Values estimated by a neural network for possibly hypothetical materials:

compound	symmetry	functional	mean electron effective mass [electron masses]
C2H9AgSe2O2	P21/c	ML-r2SCAN+rVV10	0.8
BeZn3O4	I-42m, tetragonal	ML-r2SCAN meta-GGA	0.3
Ca2Zn3Co2Bi2TeS2	P213	ML-r2SCAN meta-GGA	2.3
CsAgHgSe2	Cmme, orthorhombic	ML-r2SCAN+rVV10	0.4
C3Li3CsN2O3S	P21/c, monoclinic	ML-r2SCAN+rVV10	4
CaLaMnNbO6	P21, monoclinic	ML-r2SCAN+U	6
C13H10ZnN2O4	P21, monoclinic	ML-r2SCAN+rVV10	8
I2TlCrO6	P21/c	ML-r2SCAN+U	1.8
NiTeS4	P-1	ML-r2SCAN+rVV10	1.1
ZnBeO2	P42/n, tetragonal	ML-r2SCAN, without spin-orbit coupling, over all directions	0.4
Ca2MgBi2	Cmc21, orthorhombic	ML-r2SCAN+rVV10	0.3
AgPbVCl6	P312, trigonal	ML-r2SCAN+U+rVV10	5
K2Sc2TiSe6	C2/m, monoclinic	ML-r2SCAN meta-GGA	1.6
Cs6Zn8Te2Se7	P-3m1	ML-r2SCAN meta-GGA	0.26
Rb2LiVCl6	C2/m, monoclinic	ML-r2SCAN+U+rVV10	12
Li4Al3NbO8	R3m, rhombohedral	ML-r2SCAN meta-GGA	2.2
RbCu3TiSe4	P-43m, cubic	ML-r2SCAN meta-GGA	1.9
NaCd2Cl5	Ibam	ML-r2SCAN+rVV10	0.4
FrNaH2	P4/mmm	ML-r2SCAN+rVV10	0.4
MgInVCl6	C2, monoclinic	ML-r2SCAN+U+rVV10	5
Ga2AsS4	P4/nnc	ML-r2SCAN meta-GGA	1.4
CsLiZrS2O	R-3m, rhombohedral	ML-r2SCAN+rVV10	0.8
Ta6Nb2Zn15CdN24	R3, rhombohedral	ML-r2SCAN meta-GGA	0.9
Na3Ac2(AlO3)3	P-3, trigonal	ML-r2SCAN meta-GGA	0.4